None of the values below was calculated or measured; each is a machine-learned estimate of what the named method would yield. Some random noise has been added.

Surrogate r2SCAN interface segregation energy (referenced to the dopant inside the semiconductor, negative if the best interface site attracts it) for B occupying one Si site at the buried interface of Rh2Ge-covered Si(001) (remark: an idealized interface): -0.4 eV.
Within surrogate r2SCAN, the dopant segregation energy (best interface site relative to the semiconductor interior, negative if the interface is preferred) for Bi on a host lattice site at the interface of Ge(111) with an overlayer of LaPt5 (remark: an idealized interface) comes to -1.53 eV.
Checked the surrogate r2SCAN segregation energy (final minus initial energy as the dopant leaves the semiconductor interior for the best interface site) for an extra Au atom between lattice sites placed at the VB-on-Ge(001) interface (remark: an idealized interface) and got -2.3 eV.
System: P occupying one Si site at the plane of contact between NiAs and SiGe(001) (remark: an idealized interface); functional: surrogate r2SCAN; interfacial dopant segregation energy: -1.3 eV.
Property: dopant segregation energy (best interface site relative to the semiconductor interior, negative if the interface is preferred); system: a single N atom replacing Si at the boundary between Si(110) and a film of Er3Si5 (remark: an idealized interface); surrogate r2SCAN value: -3.51 eV.
In this work, the solute segregation energy (energy with the dopant at its preferred interface site less that with it in the semiconductor) for Ga on the Si sublattice where TiCr2 (relaxed from COD 1525361) meets Si(111) (remark: an idealized interface) at the surrogate r2SCAN level is -0.7 eV.
Surrogate r2SCAN | a substitutional Ga atom in the interfacial region of MoAl5/Si(111) (remark: an idealized interface) | segregation energy (final minus initial energy as the dopant leaves the semiconductor interior for the best interface site) | -0.8 eV
